Estimates, from a fitted model

Columns: ML-estimated elastic modulus [gigapascals]; ML-estimated coefficient of thermal conductivity [W/(m K)]; ML-estimated Debye θ [K]
In3Fe2C3N2, 145, 7.0, 357
P42/mbc SN2, 14.4, 7.0, 212
CrSF, 84, 7.1, 385
LaHfMo, 71, 8.0, 168
Yb1.5Gd0.5Ge2O7, 158, 3.31, 422
W7Co6, 327, 17.2, 371
Y6MgAl7Fe2Si4, 156, 3.13, 431
Fe0.92Ni0.08, 185, 55, 426
Ti2OsNiSb2, 165, 6.6, 343
Cu2Pd3S, 107, 15.5, 243
Zn2HfAl (Fm-3m, #225), 177, 50, 368
Cd8Mg5 (I-43m, #217), 54, 55, 224
Pb3H4C8N7, 26.5, 1.69, 202
La1.5Nd0.5C2.566, 104, 2.96, 309
La2O17N3, 30.6, 1.81, 256
Sr5Lu6O14, 162, 2.31, 371
Pt0.9Co0.1, 216, 46.5, 257
MgNi3Ge2, 144, 18.3, 350
Ti0.65Ta0.099Hf0.011V0.24C, 467, 19.8, 806
Pb0.77Pt1.23, 114, 10.3, 191
Na2.7Pt1.3, 47.6, 56, 227
Zr4MnN4C, 312, 10.5, 548
Co3Os, 304, 40.4, 422
Pt2.79Rh3.21, 288, 105, 361